According to ML-DFT (r2SCAN), Dy2Te4SO14 (P-1, triclinic) has a static dielectric constant ε_0 of 13.0. According to ML-DFT (r2SCAN), V3PrO9 (C2/m, monoclinic) (remark: without LO-TO splitting) has a highest-frequency Γ mode without LO–TO splitting of 1028 cm-1. At the ML-DFT (r2SCAN) level, Cd2Ge3O8 (P-1) shows an effective mass of a hole (m*_h) of 4.1 m₀. According to ML-DFT (r2SCAN), a pair of Cr_Ni and Ni_Cr antisite defects in Ni7Cr4MnSe16 (Imm2, orthorhombic) (charge: 0) has a formation energy of a close antisite pair of 0.14 eV. At the ML-DFT (r2SCAN) level, ZnCd2Cu3 (P4132, cubic) shows a shear modulus μ of 45.0 GPa. According to ML-DFT (r2SCAN), AgPdCaBa (R3m, rhombohedral) has a predicted band gap of 0.00 eV. At the ML-DFT-PBEsol level, a (100)-oriented surface of AuRh2Ti2 (Cmcm, orthorhombic) shows a workfunction of 4.53 eV. At the ML-r²SCAN with HSE06 band edges level, substitutional Mg on the Sc site in Bi8AlSc7O24 (R3c, rhombohedral) (remark: further charges may be stable) shows a (1−/0) CTL above the VBM of 0.67 eV. At the ML model of a dielectric-dependent hybrid + SOC level, the BaHf0.75Ge0.25O3/LaScO3 interface, strained to YLuO3 (001) (remark: this method failed a lab check) shows a VBM of BaHf0.75Ge0.25O3 relative to LaScO3 of -0.40 eV. According to ML-DFT (r2SCAN), Sn2Tb2Ca (Amm2, orthorhombic) has a formation energy per atom of -0.78 eV atom⁻¹. According to ML-DFT (r2SCAN), a (100)-oriented surface of K3TaO5 (P21/c, monoclinic) has an E_vac − E_VBM of 3.86 eV. At the ML model of the study of adsorption in HSE06+D4 (starting from r²SCAN's structures) level, a (10-10)-oriented surface of AuGe (P63/mmc, hexagonal) shows a HSE06-D4 adsorption energy of CO of -0.27 eV. At the ML-r²SCAN+rVV10 level, monolayer TiS3 on AuIn2(111) shows a work of separation without relaxation of 0.55 J/m². According to ML-r²SCAN+rVV10, glassy TeO2-GeO2-Ga2O3 (molar ratio 60.5:31.4:8.1) (remark: a learned potential made the glass) has a mass density of 5.08 g cm⁻³. At the ML-DFT (r2SCAN) level, a (001)-oriented surface of GaZn2Ag9 (P4/mmm, tetragonal) shows a workfunction of 4.29 eV. According to ML-r²SCAN+rVV10, glassy HfO2-Y2O3-SiO2 (molar ratio 72.5:9.9:17.6) (remark: a learned potential made the glass) has a Young's modulus of 129 GPa.